Estimates, from a fitted model

Columns: ML-estimated lattice constant c [Å]; ML-estimated bulk modulus [GPa]; ML-estimated shear modulus [GPa]; ML-estimated Young's modulus E [gigapascals]; ML-estimated Debye temperature [kelvin]
CrZnO2 (R-3m): 15.06 150 61 160 477
CeCo2N2 (I4/mmm): 9.04 200 98 250 469
Na0.99Ag0.01NO3 (R-3c): 17.74 25 12.3 31 324
MgC0.75Ti0.25O3 (R-3c): 14.88 110 67 170 660
Ba2MnNi2As2O2 (I4/mmm): 19.20 67 40.2 100 247
MnMgCe (P-62m): 4.330 42 21.4 54 217
GdSiRh (P4/nmm): 5.16 120 50 130 280
InOCl (indium oxychloride) (R-3m): 20.99 38 21.0 54 241